Estimates for ideal, clean interfaces

[surrogate r²SCAN+rVV10] Mg2V2O7 (001) (P-1) on a MgF2 (100) (P4_2/mnm) substrate: work of separation = 0.8 J/m^2
[surrogate r²SCAN+rVV10] NiB (110) (Cmcm) on a Ti6Ge5 (011) (Ibam) substrate: work of separation = 3.9 J/m^2
[surrogate r²SCAN+rVV10] NbIr (100) (P4/mmm) on a LuS (100) (Fm-3m) substrate: work of separation = 3.1 J/m^2
[surrogate r²SCAN+rVV10] NbPd3 (101) (I4/mmm) on a ZnTe (110) (F-43m) substrate (remark: this method failed a lab check: work of separation): work of separation = 2.1 J/m^2